A fitted model's guesses for real and hypothetical materials (not calculations).

ML-r2SCAN with HSE06's shift gives non-crystalline Ge₁₅Si₅₉Sb₂₆ (remark: a learned potential made the glass; this method failed a lab check) an estimated optical band gap (Tauc) of 0.8 eV.

ML-PBEsol predicts that a (131)-oriented Mg₅Si surface (Cmcm) has an electron work function of 3.8 eV.

ML-r2SCAN predicts that a (10-1)-oriented Ca₃Mg₂Cd₃O₈ surface (P-1) has a VBM depth below vacuum of 4.6 eV.

ML-r2SCAN predicts that Hf2Sc2Ni3Ag3Rh2 (R-3m) has a plasma frequency ω_p of 3.6 eV.

ML-r2SCAN gives SrCaAu4 (Immm) a modulus of rigidity (G) of 18 GPa.

ML-HSE06 predicts that interstitial potassium in KSmS₂ (R-3m) (remark: further charges may be stable; 4f levels left out) has a (+/0) donor level above the valence band of 3.1 eV.

ML-r2SCAN gives Ni₆MgSn(BO₃)₆ (R-3) an incompressibility of 163 GPa.

ML-HSE06 + spin-orbit coupling gives the AlP₀.₁₈₇₅As₀.₈₁₂₅/Ga₀.₉₃₇₅In₀.₀₆₂₅As interface, strained to AlAs₀.₈₇₅Sb₀.₁₂₅ (001) (remark: this method failed a lab check) a VBM of AlAs₀.₈₁₂₅P₀.₁₈₇₅ relative to In₀.₀₆₂₅Ga₀.₉₃₇₅As of -0.6 eV.

ML-r2SCAN predicts that Rb₃RhF₆ (Fm-3m) has a m_e* of 3 m₀.

ML-r2SCAN+rVV10 with HSE06 band edges gives CoAl(110) on NaCl(110) (rock salt structure) an n-type Schottky barrier height of 2.6 eV.

ML-r2SCAN+rVV10 predicts that the MnPt(110) (P4/mmm)/AgAlTe₂(101) (I-42d) interface (remark: this method failed a lab check) has a work of separation per unit area of 1.7 J/m².

ML-r2SCAN+rVV10 gives the BeS(110) (F-43m)/Si(110) (Fd-3m) interface, coincidence cell 3 (remark: this method failed a lab check) a work of separation per unit area of 1.0 J/m².